{"formula": "MgTe/Zn0.375Mg0.625Te on CdSe(001)", "xc": "ML-HSE06 with spin–orbit coupling", "remark": "this method failed a lab check", "conduction band lineup (Zn0.375Mg0.625Te measured from MgTe) [eV]": -0.11}
{"formula": "GaSb/In0.75Ga0.25As heterostructure, coherently strained to (001)-oriented In0.6875Ga0.3125P", "xc": "ML-HSE06 with spin–orbit coupling", "remark": "this method failed a lab check", "conduction band lineup (In0.75Ga0.25As measured from GaSb) [eV]": -0.83}
{"formula": "In0.25Ga0.75As0.375P0.625/AlAs0.5625P0.4375 heterostructure, coherently strained to (001)-oriented GaAs", "xc": "ML-HSE06 with spin–orbit coupling", "remark": "this method failed a lab check", "conduction band lineup (AlAs0.5625P0.4375 measured from In0.25Ga0.75As0.375P0.625) [eV]": -0.20}
{"formula": "AlAs0.1875Sb0.8125/Zn0.3125Mg0.6875Se on GaSb(001)", "xc": "ML-HSE06 with spin–orbit coupling", "remark": "this method failed a lab check", "conduction band lineup (Zn0.3125Mg0.6875Se measured from AlAs0.1875Sb0.8125) [eV]": -0.40}
{"formula": "In0.6875Ga0.3125As0.3125P0.6875/InSb heterostructure, coherently strained to (001)-oriented AlSb", "xc": "ML-HSE06 with spin–orbit coupling", "remark": "this method failed a lab check", "conduction band lineup (InSb measured from In0.6875Ga0.3125As0.3125P0.6875) [eV]": 0.49}
{"formula": "In0.0625Al0.6875Ga0.25As0.1875Sb0.8125/In0.9375Al0.0625As0.75Sb0.25 heterostructure, coherently strained to (001)-oriented GaSb", "xc": "ML-HSE06 with spin–orbit coupling", "remark": "this method failed a lab check", "conduction band lineup (In0.9375Al0.0625As0.75Sb0.25 measured from In0.0625Al0.6875Ga0.25As0.1875Sb0.8125) [eV]": -1.20}
{"formula": "Zn0.5Cd0.5Se/InAs0.125P0.875 heterostructure, coherently strained to (001)-oriented CdSe", "xc": "ML-HSE06 with spin–orbit coupling", "remark": "this method failed a lab check", "conduction band lineup (InAs0.125P0.875 measured from Zn0.5Cd0.5Se) [eV]": -0.10}
{"formula": "InP/Hg0.125Mg0.875Se heterostructure, coherently strained to (001)-oriented InP", "xc": "ML-HSE06 with spin–orbit coupling", "remark": "this method failed a lab check", "conduction band lineup (Hg0.125Mg0.875Se measured from InP) [eV]": 0.36}
{"formula": "In0.125Ga0.875As/In0.0625Al0.3125Ga0.625As heterostructure, coherently strained to (001)-oriented Al0.4375Ga0.5625As", "xc": "ML-HSE06 with spin–orbit coupling", "remark": "this method failed a lab check", "conduction band lineup (In0.0625Al0.3125Ga0.625As measured from In0.125Ga0.875As) [eV]": 0.34}
{"formula": "Zn0.4375Mg0.5625S/In0.1875Ga0.8125P heterostructure, coherently strained to (110)-oriented GaP", "xc": "ML-HSE06 with spin–orbit coupling", "remark": "this method failed a lab check", "conduction band lineup (In0.1875Ga0.8125P measured from Zn0.4375Mg0.5625S) [eV]": -0.16}
{"formula": "GaAs0.625Sb0.375/Al0.8125Ga0.1875As on InP(001)", "xc": "ML-HSE06 with spin–orbit coupling", "remark": "this method failed a lab check", "conduction band lineup (Al0.8125Ga0.1875As measured from GaAs0.625Sb0.375) [eV]": 0.29}
{"formula": "In0.25Al0.75P/MgS heterostructure, coherently strained to (110)-oriented Ge", "xc": "ML-HSE06 with spin–orbit coupling", "remark": "this method failed a lab check", "conduction band lineup (MgS measured from In0.25Al0.75P) [eV]": 0.40}
{"formula": "In0.1875Al0.8125As0.9375P0.0625/In0.1875Ga0.8125As on Ge0.96875Sn0.03125(110)", "xc": "ML-HSE06 with spin–orbit coupling", "remark": "this method failed a lab check", "conduction band lineup (In0.1875Ga0.8125As measured from In0.1875Al0.8125As0.9375P0.0625) [eV]": -0.33}
{"formula": "GaAs/In0.1875Al0.8125As heterostructure, coherently strained to (001)-oriented In0.125Al0.875As", "xc": "ML-HSE06 with spin–orbit coupling", "remark": "this method failed a lab check", "conduction band lineup (In0.1875Al0.8125As measured from GaAs) [eV]": 0.33}
{"formula": "In0.25Ga0.75As/In0.1875Al0.0625Ga0.75As0.8125P0.1875 heterostructure, coherently strained to (001)-oriented In0.75Al0.25As", "xc": "ML-HSE06 with spin–orbit coupling", "remark": "this method failed a lab check", "conduction band lineup (In0.1875Al0.0625Ga0.75As0.8125P0.1875 measured from In0.25Ga0.75As) [eV]": 0.21}
{"formula": "Ge/In0.4375Ga0.5625P heterostructure, coherently strained to (001)-oriented Ge", "xc": "ML-HSE06 with spin–orbit coupling", "remark": "this method failed a lab check", "conduction band lineup (In0.4375Ga0.5625P measured from Ge) [eV]": 0.19}
{"formula": "GaP0.5625Sb0.4375/In0.75Al0.25As heterostructure, coherently strained to (001)-oriented InAs", "xc": "ML-HSE06 with spin–orbit coupling", "remark": "this method failed a lab check", "conduction band lineup (In0.75Al0.25As measured from GaP0.5625Sb0.4375) [eV]": -0.31}
{"formula": "AlAs/InAs0.5Sb0.5 heterostructure, coherently strained to (001)-oriented InAs", "xc": "ML-HSE06 with spin–orbit coupling", "remark": "this method failed a lab check", "conduction band lineup (InAs0.5Sb0.5 measured from AlAs) [eV]": -0.47}
{"formula": "InAs/In0.4375Al0.1875Ga0.375As heterostructure, coherently strained to (110)-oriented AlP", "xc": "ML-HSE06 with spin–orbit coupling", "remark": "this method failed a lab check", "conduction band lineup (In0.4375Al0.1875Ga0.375As measured from InAs) [eV]": 0.54}
{"formula": "GaSb/In0.375Al0.625Sb heterostructure, coherently strained to (001)-oriented InSb", "xc": "ML-HSE06 with spin–orbit coupling", "remark": "this method failed a lab check", "conduction band lineup (In0.375Al0.625Sb measured from GaSb) [eV]": 0.73}
{"formula": "Al0.125Ga0.875P/AlP heterostructure, coherently strained to (001)-oriented InAs", "xc": "ML-HSE06 with spin–orbit coupling", "remark": "this method failed a lab check", "conduction band lineup (AlP measured from Al0.125Ga0.875P) [eV]": 0.06}
{"formula": "In0.125Ga0.875As0.8125P0.1875/Si0.71875Ge0.28125 on GaAs(001)", "xc": "ML-HSE06 with spin–orbit coupling", "remark": "this method failed a lab check", "conduction band lineup (Si0.71875Ge0.28125 measured from In0.125Ga0.875As0.8125P0.1875) [eV]": -0.38}
{"formula": "Zn0.375Cd0.625Se/In0.25Al0.375Ga0.375As on Zn0.625Cd0.375Se(001)", "xc": "ML-HSE06 with spin–orbit coupling", "remark": "this method failed a lab check", "conduction band lineup (In0.25Al0.375Ga0.375As measured from Zn0.375Cd0.625Se) [eV]": 0.42}
{"formula": "In0.5625Ga0.4375As/In0.25Al0.75As heterostructure, coherently strained to (001)-oriented In0.375Ga0.625As", "xc": "ML-HSE06 with spin–orbit coupling", "remark": "this method failed a lab check", "conduction band lineup (In0.25Al0.75As measured from In0.5625Ga0.4375As) [eV]": 0.82}
{"formula": "InSb/GaAs0.6875P0.3125 heterostructure, coherently strained to (001)-oriented InP", "xc": "ML-HSE06 with spin–orbit coupling", "remark": "this method failed a lab check", "conduction band lineup (GaAs0.6875P0.3125 measured from InSb) [eV]": -0.03}
{"formula": "InAs0.9375Sb0.0625/In0.5Ga0.5As heterostructure, coherently strained to (001)-oriented InAs", "xc": "ML-HSE06 with spin–orbit coupling", "remark": "this method failed a lab check", "conduction band lineup (In0.5Ga0.5As measured from InAs0.9375Sb0.0625) [eV]": 0.10}
{"formula": "In0.25Al0.75As0.75P0.25/AlAs0.375P0.625 heterostructure, coherently strained to (001)-oriented GaAs0.25P0.75", "xc": "ML-HSE06 with spin–orbit coupling", "remark": "this method failed a lab check", "conduction band lineup (AlAs0.375P0.625 measured from In0.25Al0.75As0.75P0.25) [eV]": -0.10}
{"formula": "In0.25Al0.125Ga0.625As/ZnSe0.8125Te0.1875 heterostructure, coherently strained to (001)-oriented GaAs", "xc": "ML-HSE06 with spin–orbit coupling", "remark": "this method failed a lab check", "conduction band lineup (ZnSe0.8125Te0.1875 measured from In0.25Al0.125Ga0.625As) [eV]": 0.26}
{"formula": "GaSb/Zn0.9375Mg0.0625Te on InAs(001)", "xc": "ML-HSE06 with spin–orbit coupling", "remark": "this method failed a lab check", "conduction band lineup (Zn0.9375Mg0.0625Te measured from GaSb) [eV]": 0.56}
{"formula": "MgS0.0625Se0.9375/In0.1875Ga0.8125As0.6875Sb0.3125 heterostructure, coherently strained to (001)-oriented InP", "xc": "ML-HSE06 with spin–orbit coupling", "remark": "this method failed a lab check", "conduction band lineup (In0.1875Ga0.8125As0.6875Sb0.3125 measured from MgS0.0625Se0.9375) [eV]": -0.76}
{"formula": "AlSb/MgS0.25Se0.75 heterostructure, coherently strained to (110)-oriented GaP0.125Sb0.875", "xc": "ML-HSE06 with spin–orbit coupling", "remark": "this method failed a lab check", "conduction band lineup (MgS0.25Se0.75 measured from AlSb) [eV]": -0.31}
{"formula": "Ge/Al0.875Ga0.125As heterostructure, coherently strained to (001)-oriented GaSb", "xc": "ML-HSE06 with spin–orbit coupling", "remark": "this method failed a lab check", "conduction band lineup (Al0.875Ga0.125As measured from Ge) [eV]": 0.59}